Estimates, from a fitted model

Columns: ML-estimated enthalpy of formation [eV per atom]; ML-estimated thermal conductivity [W/(m K)]; ML-estimated bulk modulus [GPa]; ML-estimated highest zone-center phonon frequency [cm⁻¹]; ML-estimated hardness [gigapascals]
LiTlO2, -1.3 3.91 96 540 3.1
Al2PbF8, -3.4 1.67 57 660 3.7
CaAs4H2O12 [P21/c], -1.6 2.49 58 1700 4.2
As0.3P0.7, -0.03 13.7 29.3 450 4.1
Ca10MoAs3N5, -1.1 2.21 67 620 4.7
V2Cu3, 0.07 33.1 153 300 3.8
Y2ZnO4, -3.3 6.1 136 650 7.2
Zn2N, 0.02 17.8 115 450 3.9
Ti3In2S9, -1.2 1.25 45.4 390 2.0
BaTiCl6, -2.2 0.85 22.5 360 1.3
TeFe2, -0.09 6.4 62 260 3.2
Tl(AgTe)2, -0.16 4.89 32.6 150 0.8
VTe3, -0.31 5.4 39.3 270 1.6
Ti0.1Hf0.9P2, -1.0 7.3 149 440 9
CrBiI6, -0.45 0.51 13.4 220 1.0
TiRh5, -0.39 44.0 247 250 3.0
ZnSi3SO10, -2.5 2.63 53 1300 6.6
SbNi3O, -0.50 13.7 145 440 4.5
PrCuIn, -0.44 11.3 68 170 3.7
Tm5P3 [P4/ncc], -1.4 8.6 85 300 4.9
CsAs3, -0.32 0.98 12.2 310 1.6
MnGe3Co4, -0.27 9.7 174 310 6.7
Zr2Sb, -0.8 10.3 104 250 5.2
As2Mo3 [Fdd2], -0.27 11.7 194 330 8